# Machine-learning estimates for real and hypothetical materials

N3OSb3 in I-43m, No. 217 by ML-DFT (r2SCAN) => formation enthalpy -0.04 eV atom⁻¹
SrIr2In2 in I4/mmm, (110) surface by ML-r²SCAN+rVV10 => surface formation energy 1.29 J m-2
amorphous Zr37La24Hf25Ti14 oxide by ML-r²SCAN with HSE06's shift (remark: a learned potential made the glass; this method failed a lab check) => predicted Tauc optical gap 4.60 eV
CsEu(GaH4)3 in P21212 by ML-DFT (r2SCAN) => effective mass of electrons 0.85 m_0
O4SiSn in I-4, No. 82, N at the O position (N_O) by ML-hybrid DFT (HSE06) (remark: further charges may be stable) => (+1/0) donor level above the valence band 1.11 eV
Mg2Ti2V in R-3m, No. 166, (0001)-oriented surface by ML-DFT-PBEsol => work function Φ 3.81 eV
VNi3 on Ga2AsP(110) by ML-DFT (r2SCAN) => interface energy 0.81 J m-2
BrLaSe in Pnma, No. 62, (0 0 1)-oriented surface by ML-r²SCAN+rVV10 => ionization potential (IP) 6.22 eV
LaMoO6Sb in P-421m, No. 113, (1 1 0)-oriented surface by ML-DFT (r2SCAN) => ionization potential (IP) 6.35 eV
Bi2O2Se in Pnnm, No. 58, Bi vacancy hopping, ion charge: 3, path: the easiest by ML-r²SCAN on a learned potential's paths => barrier height for migration 2.00 eV
Cs2F6Si in Fm-3m, No. 225 by ML-DFT (r2SCAN) => shear modulus G 6.8 GPa
amorphous Si31Sc32Al23Y14 oxynitride with 26% N by ML-DFT (r2SCAN) (remark: a learned potential made the glass) => predicted electronic band gap taking tail states into account 3.30 eV
melt-quenched amorphous Zr0.76Li0.17P0.07O1.78 by ML-r²SCAN with HSE06's shift (remark: a learned potential made the glass; this method failed a lab check) => predicted Tauc optical gap 5.20 eV
Al12Ga8O45Sc10 in I-4, No. 82, temperature: 300 by ML-DFT (r2SCAN) => isotopically pure average lattice thermal conductivity at 300 K (r2SCAN, BTE) 4.7 W/m·K
Cu4Se3Sr in Cmcm, No. 63, (1 0 0)-oriented surface, from the bulk band edges by ML-DFT (r2SCAN) => ionization potential (IP) 4.17 eV
KMn3Fe2O8(OH)3 in P63/m by ML-r²SCAN+U => formation enthalpy -1.72 eV atom⁻¹